Estimated by a model fitted to DFT

Formula	Theory	Remark	Work of separation [J/m²]
α-W(110) covered by bcc Cr(100)	ML-r²SCAN+rVV10	-	3.97
orthorhombic Rh₂S₃(100) covered by tetragonal CoPt(001)	ML-r²SCAN+rVV10	this method failed a lab check: work of separation	2.74
Ca(111) bonded to orthorhombic perovskite-structured NaTaO₃(010)	ML-r²SCAN+rVV10	this method failed a lab check: a work of adhesion's change between two substrates	1.07
Pm-3m Cu3Au(111) on R-3m SmSI(0001)	ML-r²SCAN+rVV10	this method failed a lab check: work of separation	0.45
P63/mmc WS2(0001) on Pbam Bi2Al4O9(010)	ML-r²SCAN+rVV10	-	0.17
bcc K(100) covered by tetragonal YSi₂(001)	ML-r²SCAN+rVV10	-	1.11
tetragonal V₃B₂(110) covered by tetragonal HfH₂(101)	ML-r²SCAN+rVV10	-	3.72
L10 MnPt(001) covered by cubic TiN(100)	ML-r²SCAN+rVV10	-	2.33
Cd(0001) on ScPO4(100) (zircon structure)	ML-r²SCAN+rVV10	this method failed a lab check: a work of adhesion's change between two substrates	0.42
cubic GaSb(100) covered by hexagonal LaGa₂(101̄2)	ML-r²SCAN+rVV10	this method failed a lab check: work of separation	1.97
TaN(101̄0) [P6̄m2] covered by cubic SrHg(110)	ML-r²SCAN+rVV10	-	1.7
trigonal CaZn₂P₂(101̄1) covered by skutterudite IrSb₃(110)	ML-r²SCAN+rVV10	-	1.1
hexagonal MoTe₂(0001) covered by monoclinic Ga₄GeO₈(001)	ML-r²SCAN+rVV10	-	0.38
orthorhombic MoO₃(100) covered by C15 YRh₂(100)	ML-r²SCAN+rVV10	this method failed a lab check: work of separation	3.09
WC-type ZrTe(101̄0) covered by fcc Rh(111)	ML-r²SCAN+rVV10	-	1.92
B2 TbMg(100) covered by tetragonal SrGa₄(112)	ML-r²SCAN+rVV10	-	2.25